Zn2SnSe4 (space group I-4), Se on Zn's site by ML-r2SCAN+rVV10 with HSE06 band edges (remark: further charges may be stable) -> transition level above valence band (+1/0) 0.54 eV
Ag2SiS3 (space group P21/c, monoclinic), iodine-on-sulfur substitution by ML-HSE06 (remark: further charges may be stable) -> transition level above valence band (+1/0) 2.01 eV
NaBi2AgTe4 (space group Cmc21), Ca on Te's site by ML-HSE06 (remark: further charges may be stable) -> transition level above valence band (+1/0) 0.75 eV
GaGeP (space group P3m1, trigonal), silicon-on-gallium substitution by ML-r2SCAN with HSE06 band edges (remark: further charges may be stable) -> transition level above valence band (+1/0) 1.30 eV
CoSeBr (space group P21/m, monoclinic), cobalt interstitial by ML-r2SCAN with HSE06 band edges (remark: further charges may be stable) -> transition level above valence band (+1/0) 1.03 eV
BaSr2O3 (space group P-3m1, trigonal), lanthanum-on-barium substitution by ML-r2SCAN with HSE06 band edges (remark: further charges may be stable) -> transition level above valence band (+1/0) 4.10 eV
TmAgSe2 (space group P212121, orthorhombic), hafnium-on-thulium substitution by ML-DD-RSH-CAM (remark: further charges may be stable; 4f levels left out) -> transition level above valence band (+1/0) 1.69 eV
columbite MgNb2O6, promethium-on-magnesium substitution by ML-r2SCAN with HSE06 band edges (remark: further charges may be stable; 4f levels left out) -> transition level above valence band (+1/0) 4.33 eV
tetragonal Sr2ZnMoO6, hydrogen at an interstitial site by ML-r2SCAN with HSE06 band edges (remark: further charges may be stable) -> transition level above valence band (+1/0) 3.11 eV
Si3P4 (space group P-43m, cubic), sulfur-on-phosphorus substitution by ML-DD-RSH-CAM (remark: further charges may be stable) -> transition level above valence band (+1/0) 0.89 eV
CaY2PtO5 (space group P4/mbm, tetragonal), chlorine-on-oxygen substitution by ML-HSE06 (remark: further charges may be stable) -> transition level above valence band (+1/0) 2.71 eV
Cu2CdSiSe4 (space group Pmn21, orthorhombic), chromium-on-copper substitution by ML-DD-RSH-CAM (remark: further charges may be stable) -> transition level above valence band (+1/0) 1.41 eV
La3Ga5O12 (space group Ia-3d), O vacancy by ML-HSE06 (remark: further charges may be stable) -> transition level above valence band (+1/0) 3.08 eV
orthorhombic Ag2CdGeSe4, antisite cadmium on the silver sublattice by ML-HSE06 (remark: further charges may be stable) -> transition level above valence band (+1/0) 1.01 eV
Ga2O3 (space group C2/m, monoclinic), titanium-on-gallium substitution by ML-r2SCAN (remark: further charges may be stable) -> transition level above valence band (+1/0) 3.51 eV
Ga2Al2As2O9 (space group Pbam, orthorhombic), tellurium-on-arsenic substitution by ML-HSE06 (remark: further charges may be stable) -> transition level above valence band (+1/0) 3.31 eV